A machine-learned model estimated all of the following values to approximate the stated functional; they are not calculations or measurements. Some random noise has been added.

The entry for β-NaFeO2-type LiGaO2(010) covered first with N at a coverage of 0.38 ML and then with Rh(111) (remark: this method failed a lab check: a work of adhesion's change between two substrates) records the ML-r2SCAN+rVV10 relaxed interfacial work of separation as about 1.2 J/m^2.
For Ir(001) in contact with Al2O3(0001) (corundum type) across an interface containing an amount of N equivalent to 0.40 ML (remark: this method failed a lab check: a work of adhesion's change between two substrates), we find the ML-r2SCAN+rVV10 work of separation to be 1.3 J/m^2.
Q: What is the ML-r²SCAN relaxed film-substrate work of separation for BaO-terminated cubic perovskite-type BaZrO3(001) covered first with S at 0.30 monolayer coverage and then with Cu(111) (remark: not checked against measurements)? A: 0.7 J/m^2.
For the relaxed adhesion energy (work per area to split the interface, minimized over which surface keeps the impurity) of NiAl(110)/Si-terminated FeSi-type CoSi(111) with a sheet density of 1.1e15 O atoms per cm² between film and substrate (remark: not checked against measurements), ML-r²SCAN yields 1.0 J/m^2.
For a system consisting of the Fe(110)/Pd-terminated delafossite-type PdCoO2(0001) junction incorporating an amount of P equivalent to 2/3 ML (remark: not checked against measurements), the ML-r²SCAN work of adhesion (energy per area to part the interface into relaxed surfaces, leaving the impurity where the energy is lower) is about 4.1 J/m^2.
For Fe(110) on Zr-terminated aluminium diboride-type ZrB2(0001) with 11.5 atoms/nm² of S where the two meet (remark: this method has passed no lab check, and failed one on pairs that react), the ML-r2SCAN+rVV10 work of separation is 2.8 J/m^2.
Estimated relaxed work of separation (cost per unit area of detaching the film, with the impurity on the more favourable face) for the Ir(111)/Pt-terminated delafossite-type PtCoO2(0001) interface with 6.3 atoms/nm² of Cl (remark: this method has passed no lab check, and failed one on pairs that react) (ML-r2SCAN+rVV10): 0.72 J/m^2.
Using ML-r2SCAN+rVV10, we find that the work of separation after relaxation for the Co(0001)/Ti-terminated Mn5Si3-type Ti5Si3(0001) stack with H impurities at 1.0e15 cm⁻² between the layers (remark: this method has passed no lab check, and failed one on pairs that react) is 2.81 J/m^2.
What does ML-r2SCAN+rVV10 give for the relaxed separation work of Zr-terminated aluminium diboride-type ZrB2(0001) coated with Sb(0001), with F at a dose of 1.2e15 cm^-2 at the boundary (remark: this method has passed no lab check, and failed one on pairs that react)? 0.44 J/m^2.
For the interfacial work of separation for the Os(0001)/Fe2P-type Pd2Si(11-21) junction incorporating 13.2 atoms/nm² of F (remark: this method has passed no lab check, and failed one on pairs that react), the ML-r2SCAN+rVV10 value is 0.4 J/m^2.
The impurity-modified work of separation obtained with ML-r²SCAN for Cu(001) on VSi-terminated A15-type V3Si(001) with B at 1/3 monolayer coverage where the two meet (remark: not checked against measurements) is 3.53 J/m^2.
With ML-r²SCAN, the relaxed adhesion energy (work per area to split the interface, minimized over which surface keeps the impurity) for the Ga(010)/Al2O3(01-12) (corundum type) boundary decorated with 7.2 S atoms per square nanometre (remark: not checked against measurements) is 0.5 J/m^2.
In this work, the interfacial work of separation (both surfaces relaxed, impurity retained by the one that binds it more strongly) for a layer of Ag(111) on a substrate of W5Si3-type Mo5Si3(101) with N at an areal density of 11.5 nm^-2 sandwiched between them (remark: this method has passed no lab check, and failed one on pairs that react) at the ML-r2SCAN+rVV10 level is 1.48 J/m^2.
